Ti2N on InP(001) by ML-DFT-r2SCAN → interface energy 0.42 J m⁻²
Ta2Co deposited on Ge(110) by ML-DFT-r2SCAN → interface energy 0.76 J m⁻²
Tl deposited on Cd2SeTe(001) by ML-DFT-r2SCAN → interface energy 0.16 J m⁻²
V5Si3 deposited on 6H-SiC(0001) by ML-DFT-r2SCAN → interface energy 2.70 J m⁻²
ScAs deposited on diamond(110) by ML-DFT-r2SCAN → interface energy 4.23 J m⁻²
ReB2 on 6H-SiC(000-1) by ML-DFT-r2SCAN → interface energy 2.64 J m⁻²
GdSi2 deposited on Ga2AsP(110) by ML-DFT-r2SCAN → interface energy -0.21 J m⁻²
WB2 on InAlAs2(110) by ML-DFT-r2SCAN → interface energy 1.81 J m⁻²
HfAl3 deposited on ZnS(110) by ML-DFT-r2SCAN → interface energy 0.73 J m⁻²
ErAu deposited on SiGe(100) by ML-DFT-r2SCAN → interface energy 0.22 J m⁻²
Ti2AlN deposited on AlGaAs2(001) by ML-DFT-r2SCAN → interface energy -0.11 J m⁻²
Ti3Sb deposited on Ge(100) by ML-DFT-r2SCAN → interface energy 0.10 J m⁻²
NbN on Cd2SeTe(001) by ML-DFT-r2SCAN → interface energy 0.21 J m⁻²
PdH deposited on diamond(111) by ML-DFT-r2SCAN → interface energy 3.01 J m⁻²
Yb on AlGaN2(10-10) by ML-DFT-r2SCAN → interface energy -0.40 J m⁻²
C49-TiSi2 on InP(110) by ML-DFT-r2SCAN → interface energy 0.87 J m⁻²
VPd3 deposited on Si(111) by ML-DFT-r2SCAN → interface energy -0.98 J m⁻²
PtSn2 on GaAs(001) by ML-DFT-r2SCAN → interface energy 0.83 J m⁻²
HfSi2 deposited on 3C-SiC(100) by ML-DFT-r2SCAN → interface energy 2.11 J m⁻²
RhGe on InAlAs2(110) by ML-DFT-r2SCAN → interface energy 0.81 J m⁻²
V3Pd deposited on β-Ga2O3(100) by ML-DFT-r2SCAN → interface energy -0.17 J m⁻²
LaOs2 deposited on Ge(111) by ML-DFT-r2SCAN → interface energy -1.01 J m⁻²
ZrB2 deposited on InAlAs2(001) by ML-DFT-r2SCAN → interface energy 1.62 J m⁻²
WIr3 deposited on O-terminated diamond(110) by ML-DFT-r2SCAN → interface energy 2.00 J m⁻²
VAu2 deposited on ZnO(000-1) by ML-DFT-r2SCAN → interface energy 0.08 J m⁻²
ZrVSi deposited on 3C-SiC(110) by ML-DFT-r2SCAN → interface energy 2.10 J m⁻²
ScPd on ZnSe(001) by ML-DFT-r2SCAN → interface energy -0.39 J m⁻²
MgAg deposited on Si(100), with Sc segregation by ML-DFT-r2SCAN → interface energy 0.56 J m⁻²
HfC deposited on c-BN(110) by ML-DFT-r2SCAN → interface energy 3.66 J m⁻²
ScIn3 deposited on ZnO(10-10) by ML-DFT-r2SCAN → interface energy -2.24 J m⁻²
Pd2Ga deposited on AlN(000-1) by ML-DFT-r2SCAN → interface energy 2.17 J m⁻²
Ni3Sb deposited on AlN(0001) by ML-DFT-r2SCAN → interface energy 2.02 J m⁻²